Machine-learning estimates, not calculations

CuSbS₂(001)/LiBr(100) junction by ML-estimated r2SCAN+rVV10 => ideal work of separation (W_sep) 0.34 J m⁻²
R-3m Bi2Se3(0001) on P-3m1 Ag2BaS2(0001) by ML-estimated r2SCAN+rVV10 => ideal work of separation (W_sep) 0.55 J m⁻²
Ta₂Si(112)/PdSi(101) junction by ML-estimated r2SCAN+rVV10 => ideal work of separation (W_sep) 3.69 J m⁻²
Nb₃B₂(110)/HoHg(111) junction by ML-estimated r2SCAN+rVV10 => ideal work of separation (W_sep) 3.36 J m⁻²
TiH₂(101)/ZnO(101̄0) junction by ML-estimated r2SCAN+rVV10 (remark: this method failed a lab check: work of separation) => ideal work of separation (W_sep) 2.19 J m⁻²
YGe(010)/Be(101̄1) junction by ML-estimated r2SCAN+rVV10 => ideal work of separation (W_sep) 2.31 J m⁻²
PtSi(101)/Pt(111) junction by ML-estimated r2SCAN+rVV10 => ideal work of separation (W_sep) 3.55 J m⁻²
P-6m2 TaN(10-10) on I41md NbP(103) by ML-estimated r2SCAN+rVV10 => ideal work of separation (W_sep) 1.26 J m⁻²
MgGeP₂(001)/CuScO₂(112̄0) junction by ML-estimated r2SCAN+rVV10 => ideal work of separation (W_sep) 1.47 J m⁻²
Pd₂Ge(112̄1)/Sn(100) junction by ML-estimated r2SCAN+rVV10 => ideal work of separation (W_sep) 1.71 J m⁻²
Fd-3m LaRh2(110) on Pnma GdGaO3(100) by ML-estimated r2SCAN+rVV10 (remark: this method failed a lab check: work of separation) => ideal work of separation (W_sep) 2.17 J m⁻²
CuZn(110)–NiSi₂(110) (fluorite structure) interface by ML-estimated r2SCAN+rVV10 (remark: this method has passed no lab check, and failed one on pairs that react) => separation work 2.68 J m⁻²
TaB(010)/monoclinic MoO₂(100) junction by ML-estimated r2SCAN+rVV10 => ideal work of separation (W_sep) 3.4 J m⁻²
Pm-3n Nb3Te(111) on P63mc ZnS(0001)A [4H polytype] by ML-estimated r2SCAN+rVV10 (remark: this method failed a lab check: work of separation) => ideal work of separation (W_sep) 2.48 J m⁻²
Er(0001)/RuB₂(001) junction by ML-estimated r2SCAN+rVV10 => ideal work of separation (W_sep) 4.04 J m⁻²
YIr₂(110)/Rb₂S(110) junction by ML-estimated r2SCAN+rVV10 (remark: this method failed a lab check: work of separation) => ideal work of separation (W_sep) 1.31 J m⁻²
P41212 Ti5Si4(001) on Pn-3m SiC2N4(100) by ML-estimated r2SCAN+rVV10 (remark: this method failed a lab check: work of separation) => ideal work of separation (W_sep) 2.21 J m⁻²
FeAs₂(010)/ZnCl₂(110) junction by ML-estimated r2SCAN+rVV10 => ideal work of separation (W_sep) 0.57 J m⁻²
tetragonal MoO₂(100)/Ca₂Al₂O₅(010) junction by ML-estimated r2SCAN+rVV10 (remark: this method failed a lab check: work of separation) => ideal work of separation (W_sep) 1.69 J m⁻²
Pb(111)–V-terminated VB₂(0001) (aluminium diboride structure) interface by ML-estimated r2SCAN+rVV10 (remark: this method has passed no lab check, and failed one on pairs that react) => separation work 2.81 J m⁻²
Ag(111)/RbGeI₃(110) junction by ML-estimated r2SCAN+rVV10 (remark: this method failed a lab check: work of separation) => ideal work of separation (W_sep) 0.45 J m⁻²
V₃S(100)/ZnWO₄(010) junction by ML-estimated r2SCAN+rVV10 (remark: this method failed a lab check: work of separation) => ideal work of separation (W_sep) 2.04 J m⁻²
IrSi(101)/Pd₇Se₄(110) junction by ML-estimated r2SCAN+rVV10 => ideal work of separation (W_sep) 2.56 J m⁻²
cubic GeTe(100)/YF₃(010) junction by ML-estimated r2SCAN+rVV10 => ideal work of separation (W_sep) 0.3 J m⁻²